# Neural-network predictions for materials that may not exist

[ML-r2SCAN+rVV10 with HSE06 band edges] C2/m Zn2V2O7(110) on P-1 Ca2V2O7(100): VBO (Zn₂V₂O₇ − Ca₂V₂O₇) = 0.3 eV